Approximate values: calculated results with some random noise added.

Note that the approximate HSE06 (2-/-) charge transition level below the CBM for a calcium dopant on a hafnium site neighboring a niobium dopant on a hafnium site in baddeleyite-type HfO2 is 1.2 eV.
For an oxygen dopant on a carbon site neighboring an interstitial hydrogen atom in zinc-blende SiC, approximate HSE06 gives the (+/3+) charge transition level below the CBM as about 1.82 eV.
For C on O's site next to Si on Hf's site in monoclinic HfO2 (P21/c), the (3+/4+) charge transition level below the CBM expected from approximate HSE06 is 2.5 eV.
The (0/+) charge transition level below the CBM for a tin dopant on a gallium site neighboring a nitrogen self-interstitial in wurtzite GaN, according to approximate HSE06, is 1.46 eV.
For a hafnium vacancy defect in ferroelectric orthorhombic HfO2 (remark: v_Hf(0) can rearrange into a lower defect; the host may rearrange around v_Hf(0); the host may rearrange around v_Hf(-1); v_Hf can rearrange into a lower defect), the (-/0) charge transition level below the CBM expected from approximate HSE06 is 4.47 eV.
For an iron dopant on a gallium site neighboring a sulfur dopant on an oxygen site in monoclinic Ga2O3 (remark: Fe_Ga–S_O(+5) may not be converged; Fe_Ga–S_O(+4) may not be converged; the host may rearrange around Fe_Ga–S_O(+5)), the approximate HSE06 (4+/5+) charge transition level below the CBM is 3.70 eV.
Within the approximate HSE06 approximation, the (0/2+) charge transition level below the CBM for a carbon dopant on an oxygen site neighboring a lanthanum dopant on an aluminum site in α-Al2O3 (remark: the host may rearrange around C_O–La_Al(+2)) takes the value about 4.2 eV.
For reference, the approximate HSE06 (0/2+) charge transition level below the CBM for Sb on Si's site next to interstitial H in diamond cubic Si (Fd-3m) is 1.18 eV.
If you need the (-/0) charge transition level below the CBM for a magnesium dopant on a scandium site neighboring a scandium vacancy defect in cubic Sc2O3 (Ia-3), approximate HSE06 gives 4.40 eV.
The approximate HSE06 functional places the (0/+) charge transition level below the CBM for a fluorine dopant on a carbon site in 4H-SiC (P63mc) at about 0.1 eV.
Checked the approximate HSE06 (+/2+) charge transition level below the CBM for a gallium dopant on a magnesium site neighboring a nitrogen dopant on an oxygen site in B1 MgO and got 5.73 eV.
Using approximate HSE06, we find that the (-/0) charge transition level below the CBM for a magnesium dopant on a hafnium site neighboring an oxygen vacancy defect in monoclinic HfO2 (P21/c) is 0.73 eV.
Modelling a gallium dopant on a silicon site neighboring a carbon vacancy defect in 4H-SiC (P63mc) with approximate HSE06, one finds that the (-/0) charge transition level below the CBM is about 0.53 eV.
According to approximate HSE06, the (3-/-) charge transition level below the CBM for an aluminum dopant on a lanthanum site neighboring a lanthanum vacancy defect in hexagonal La2O3 (P-3m1) (remark: the host may rearrange around Al_La–v_La(-1); Al_La–v_La can rearrange into a lower defect) equals about 3.75 eV.
Evaluating the (0/2+) charge transition level below the CBM for O on N's site next to O on N's site in wurtzite GaN (P63mc) with approximate HSE06 gives 0.4 eV.
The approximate HSE06 number for the (-/0) charge transition level below the CBM of a chlorine dopant on an oxygen site neighboring a nitrogen dopant on an oxygen site in cuprite Cu2O (remark: Cl_O–N_O(-1) has rearranged away from the named sites; Cl_O–N_O can rearrange into a lower defect) is -0.4 eV.
Approximate HSE06 (3-/2-) charge transition level below the CBM for a germanium vacancy defect neighboring a silicon vacancy defect in zinc-blende Si0.5Ge0.5 (long-range-ordered alloy) (remark: v_Ge–v_Si can rearrange into a lower defect): 0.1 eV.
